Estimates for ideal, clean interfaces

[ML-predicted r2SCAN+rVV10] P-421c Pd4Se(100) on P63/mmc Hf(0001): interfacial work of separation = 5.04 J m-2
[ML-predicted r2SCAN+rVV10] I4/mmm CaO2(001) on P-3m1 Mg3Sb2(10-11): interfacial work of separation = 0.65 J m-2
[ML-predicted r2SCAN+rVV10] Ru₅Si₃(010) [Pbam]/PbTiO₃(100) [P4mm] interface (remark: this method failed a lab check: work of separation): interfacial work of separation = 1.8 J m-2
[ML-predicted r2SCAN+rVV10] Sn(100) coating on NiSi(011) (remark: this method has passed no lab check, and failed one on pairs that react): interfacial work of separation = 1.79 J m-2